Estimates for ideal, clean interfaces

| formula | functional | remark | work of separation [J m⁻²] |
|---|---|---|---|
| C2/c GdNbO4(010) on P63mc CdSe(11-20) | estimated r2SCAN+rVV10 | - | 0.54 |
| R-3m RbTbSe2(11-20) on R-3m Sr2NI(0001) | estimated r2SCAN+rVV10 | - | 0.29 |
| HfO₂(010) (Pbca) with a cubic YRh₂(100) overlayer | estimated r2SCAN+rVV10 | this method failed a lab check: work of separation | 2.31 |
| monoclinic HfS₃(001) with a cubic AlSb(110) overlayer | estimated r2SCAN+rVV10 | - | 0.42 |
| Pm-3m SrHg(100) on P4/nmm NdOBr(001) | estimated r2SCAN+rVV10 | this method failed a lab check: work of separation | 0.66 |
| cubic Rh(111) with a hexagonal ThIr₅(0001) overlayer | estimated r2SCAN+rVV10 | - | 5.04 |
| cubic ThO₂(111) with a cubic V₃Si(111) overlayer | estimated r2SCAN+rVV10 | this method failed a lab check: work of separation | 2.33 |
| Mg(0001) on VSi-ended V3Si(001) (A15 structure) | estimated r2SCAN+rVV10 | this method has passed no lab check, and failed one on pairs that react | 2.2 |
| monoclinic BaTi₂O₅(001) with an orthorhombic YGe(010) overlayer | estimated r2SCAN+rVV10 | this method failed a lab check: work of separation | 0.92 |
| orthorhombic BaCl₂(100) with a tetragonal AuBr(001) overlayer | estimated r2SCAN+rVV10 | - | 0.15 |
| I4/mcm W2B(101) on Fd-3m ZrMo2(111) | estimated r2SCAN+rVV10 | - | 5.66 |
| trigonal BeF₂(10-11) with a cubic NdPt₂(110) overlayer | estimated r2SCAN+rVV10 | this method failed a lab check: work of separation | 1.09 |
| hexagonal ThNi₂(0001) with a cubic Ni₃Si(100) overlayer | estimated r2SCAN+rVV10 | - | 4.53 |
| cubic VFeSb(100) with a tetragonal FePt(100) overlayer | estimated r2SCAN+rVV10 | this method failed a lab check: work of separation | 3.43 |
| Sn(100) on YAlO3(001) (orthorhombic perovskite structure) | estimated r2SCAN+rVV10 | this method failed a lab check: a work of adhesion's change between two substrates | 0.6 |
| orthorhombic NdBO₃(101) with a cubic TiTc(100) overlayer | estimated r2SCAN+rVV10 | this method failed a lab check: work of separation | 1.28 |